ML estimates for possibly hypothetical materials (not calculations):

With ML-DD-RSH-CAM, we obtain for a hydrogen interstitial (H_i) in cadmium tin phosphide (I-42d, tetragonal) (remark: further charges may be stable) an ε(0/+1) − Ev of 1.2 eV.

Calculations on a zinc-on-tellurium antisite (Zn_Te) in ordered Mg0.125Zn0.875Te (F-43m, cubic) with ML-r²SCAN+rVV10 with HSE06 band edges (remark: further charges may be stable) yield an ε(0/+1) − Ev of 1.0 eV.

With ML-hybrid DFT (HSE06), we obtain for substitutional sulfur on the arsenic site (S_As) in As3AlN4 (Pm, monoclinic) (remark: further charges may be stable) an ε(0/+1) − Ev of 1.3 eV.

Calculations on substitutional zirconium on the lanthanum site (Zr_La) in X1-lanthanum oxyorthosilicate with ML-r²SCAN with HSE06 band edges (remark: further charges may be stable) yield an ε(0/+1) − Ev of 5.3 eV.

Calculations on substitutional indium on the cadmium site (In_Cd) in ordered CdSe0.2S0.8 (R3m, rhombohedral) with ML-hybrid DFT (HSE06) (remark: further charges may be stable) yield an ε(0/+1) − Ev of 1.7 eV.

With ML-hybrid DFT (HSE06), we obtain for substitutional silver on the oxygen site (Ag_O) in calcium oxalate (Pmna, orthorhombic) (remark: further charges may be stable) an ε(0/+1) − Ev of 3.0 eV.

With ML-hybrid DFT (HSE06), we obtain for I on O's site in HgMoO4 (P2/c) (remark: further charges may be stable) an ε(0/+1) − Ev of 2.5 eV.

With ML-hybrid DFT (HSE06), we obtain for a hydrogen interstitial (H_i) in NaW2O5(AsO4) (P2_12_12_1, orthorhombic) (remark: further charges may be stable) an ε(0/+1) − Ev of 3.1 eV.

With ML-r²SCAN+rVV10 with HSE06 band edges, we obtain for a sodium monovacancy (V_Na) in ordered Rb0.5K0.5NaS (P4mm, tetragonal) (remark: further charges may be stable) an ε(0/+1) − Ev of 0.4 eV.

With ML-hybrid DFT (HSE06), we obtain for N on Se's site in Mg5Se15O4 (P63/m) (remark: further charges may be stable) an ε(0/+1) − Ev of 0.3 eV.

With ML-hybrid DFT (HSE06), we obtain for a hydrogen interstitial (H_i) in tin(IV) pyrophosphate (P-1, triclinic) (remark: further charges may be stable) an ε(0/+1) − Ev of 4.6 eV.

With ML-r²SCAN with HSE06 band edges, we obtain for the tin self-interstitial (Sn_i) in cubic perovskite magnesium metastannate (remark: further charges may be stable) an ε(0/+1) − Ev of 3.1 eV.

With ML-DD-RSH-CAM, we obtain for the chlorine self-interstitial (Cl_i) in MnCl·Ge2O (Cmcm, orthorhombic) (remark: further charges may be stable) an ε(0/+1) − Ev of 0.7 eV.

Calculations on a zinc-on-tellurium antisite (Zn_Te) in Zn3TeS2 (Cmc2_1, orthorhombic) with ML-r²SCAN with HSE06 band edges (remark: further charges may be stable) yield an ε(0/+1) − Ev of 1.4 eV.

With ML-r²SCAN with HSE06 band edges, we obtain for Nd on Mo's site in GaMo4Se8 (Imm2) (remark: further charges may be stable; 4f levels left out) an ε(0/+1) − Ev of 0.4 eV.

With ML-r²SCAN with HSE06 band edges, we obtain for a sulfur-on-iridium antisite (S_Ir) in GaIrS (Pmn2_1, orthorhombic) (remark: further charges may be stable) an ε(0/+1) − Ev of 0.9 eV.